# Output of a DFT surrogate for known or invented materials (not simulated directly)

We ran ML-HSE06 on Ga4TeSe3 (space group P63mc) and found that its estimated energy gap is 1.42 eV.
When Fe2O26Sb7ScSr4 (space group P1, #1) is calculated with ML-HSE06, the estimated energy gap is 3.95 eV.
We ran ML-HSE06 on Be2Cd3Ge4S12 (space group I-4, #82) and found that its estimated energy gap is 2.65 eV.
We ran ML-HSE06 on ErLiLu2Se3Te2 (space group P1, #1) (remark: 4f levels left out) and found that its estimated energy gap is 1.96 eV.